Values estimated by a neural network for possibly hypothetical materials

| Crystal | Theory | Remark | Unrelaxed interfacial separation energy per unit area [J/m2] |
|---|---|---|---|
| crystalline Ti3NbC4/a-HfO2 interface, interfacial oxygen 7 nm⁻² | ML-DFT-r2SCAN | a learned potential made the glass | 2.9 |
| crystalline NbW/a-HfO2 interface, interfacial oxygen 7 nm⁻² | ML-DFT-r2SCAN | a learned potential made the glass | 3.0 |
| Bi3Ag on amorphous HfO2 | ML-DFT-r2SCAN | a learned potential made the glass | 0.2 |
| Fe3Al on amorphous ZrO2 | ML-DFT-r2SCAN | a learned potential made the glass | 2.3 |
| crystalline W3MoN4/a-HfO2 interface | ML-DFT-r2SCAN | a learned potential made the glass | 1.7 |
| NbRu/a-HfO2 interface | ML-DFT-r2SCAN | a learned potential made the glass | 2.8 |
| Mo3Ba/a-Al2O3 interface, interfacial oxygen 2 nm⁻² | ML-DFT-r2SCAN | a learned potential made the glass | 2.1 |
| crystalline Hf3IrN4 on amorphous HfO2 | ML-DFT-r2SCAN | a learned potential made the glass | 2.0 |
| largely disordered Zr3Os/a-Al2O3 interface, interfacial oxygen 7 nm⁻² | ML-DFT-r2SCAN | a learned potential made the glass | 2.9 |
| crystalline Mo3ScN4/a-HfO2 interface | ML-DFT-r2SCAN | a learned potential made the glass | 2.2 |
| largely disordered AlHf on amorphous ZrO2 with 4.5 O/nm² between them | ML-DFT-r2SCAN | a learned potential made the glass | 3.6 |
| Ba3Ni/a-ZrO2 interface | ML-DFT-r2SCAN | a learned potential made the glass | 2.7 |
| largely disordered Ti3Ni/a-Al2O3 interface | ML-DFT-r2SCAN | a learned potential made the glass | 4.1 |
| GaY/a-HfO2 interface, interfacial oxygen 7 nm⁻² | ML-DFT-r2SCAN | a learned potential made the glass | 3.4 |
| crystalline MoW/a-Al2O3 interface | ML-DFT-r2SCAN | a learned potential made the glass | 2.2 |
| Mo3Sr/a-ZrO2 interface | ML-DFT-r2SCAN | a learned potential made the glass | 2.7 |